Task: estimate the ML-r²SCAN+U+rVV10 result for the (110) facet of CaB4O7 (Cmcm).
Answer: ionization potential (IP) 6.8 eV

Q: What does ML-hybrid DFT (HSE06) give for Na2Ce2S5 (Cmce)?
A: The predicted band gap E_g is 1.2 eV.

Task: estimate the ML-r²SCAN+rVV10 result for SrMgTe2 (I4/mcm) (remark: without LO-TO splitting).
Answer: ω_max(Γ) 286 cm^-1

Q: What does ML-r²SCAN+rVV10 give for the (101) facet of Ca2H3I (Amm2)?
A: The specific surface energy is 0.5 J/m^2.

Q: What does ML-DFT (r2SCAN) give for a neutral vacant Sc site in Sc3GeB (Pm-3m) (in the scandium-rich limit)?
A: The energy of formation is 3.1 eV.

Q: What does ML-r²SCAN+rVV10 with HSE06 band edges give for monolayer α-In2Se3 (octahedral In down) on Os(0001) (remark: this method failed a lab check)?
A: The n-type barrier height is -0.2 eV.

Task: estimate the ML-r²SCAN+rVV10 result for MgMn4S5 (R-3m).
Answer: ΔE_f -1.2 eV/atom

Q: What does ML-r²SCAN+rVV10 give for Ca2Cl3F (P-3m1)?
A: The conduction-band effective mass is 0.8 m_0.

Task: estimate the ML-r²SCAN+rVV10 result for Tl2AgIrCl6 (P-1).
Answer: hole effective mass m_p* 2.1 m_0

Task: estimate the ML-DFT (r2SCAN) result for amorphous HfO2 with a crystalline Ti3ScN4 metal gate (remark: a learned potential made the glass).
Answer: ideal work of separation with unrelaxed surfaces 1.8 J/m^2

Task: estimate the ML-DFT (r2SCAN) result for Fe-Zr-Co-Ti glass (12 at.% Zr, 11 at.% Co and 6 at.% Ti, balance Fe) (remark: a learned potential made the glass).
Answer: formation energy per atom 0.0 eV/atom

Task: estimate the ML-QSGW result for Zr2Tl3Cu3SbS9 (Cm).
Answer: predicted band gap E_g 1.4 eV

Q: What does ML-r²SCAN+rVV10 give for amorphous Ta-Sb-Se-Te (22 at.% Sb, 15 at.% Se and 11 at.% Te, balance Ta) (remark: a learned potential made the glass)?
A: The formation energy per atom is -0.2 eV/atom.

Task: estimate the ML-DFT (r2SCAN) result for amorphous HfO2 with a crystalline MoBaN2 metal gate (remark: a learned potential made the glass; this method failed a lab check).
Answer: effective work function of the metal on the dielectric 3.5 eV

Q: What does ML-DFT (r2SCAN) give for the (001) surface of Zr5Be5Fe4Co4 (C2221)?
A: The specific surface energy is 2.3 J/m^2.

Q: What does ML-r²SCAN+rVV10 give for the tetragonal Fe2B(101)/tetragonal CoPt(101) interface (remark: this method failed a lab check)?
A: The work of separation (WoS) is 4.1 J/m^2.

Task: estimate the ML-DFT (r2SCAN) result for the (131) facet of NbPdAl (Cmcm).
Answer: specific surface energy 2.1 J/m^2

Task: estimate the ML-DFT (r2SCAN) result for K5Sb2P3S3O22 (C2/c).
Answer: high-frequency dielectric constant ε_∞ (r2SCAN) 2.6

Q: What does ML-DFT (r2SCAN) give for amorphous HfO2 with a BeTi metal gate (remark: a learned potential made the glass; this method failed a lab check)?
A: The effective work function of the metal on the dielectric is 3.6 eV.

Q: What does ML-r²SCAN+rVV10 give for amorphous Al46Mg42Si12 oxide (remark: a learned potential made the glass)?
A: The formation energy per atom is -3.1 eV/atom.

Q: What does ML-DFT (r2SCAN) give for the (100) facet of SrSmAlO4 (I4mm) (from the bulk band edges) (remark: 4f levels left out)?
A: The ionization potential (IP) is 4.7 eV.

Q: What does ML-DFT (r2SCAN) give for ScNiSi (F-43m)?
A: The ΔE_f is -0.7 eV/atom.

Task: estimate the ML-hybrid DFT (HSE06) result for Ge on P's site in HgZnSi2P4 (I-4) (remark: further charges may be stable).
Answer: (−/0) level relative to the valence band maximum 0.7 eV

Q: What does ML-HSE06 + spin-orbit coupling give for GaN/In0.125Al0.25Ga0.625N on InAs(0001) (remark: this method failed a lab check)?
A: The VBM of GaN relative to In0.125Al0.25Ga0.625N is 0.1 eV.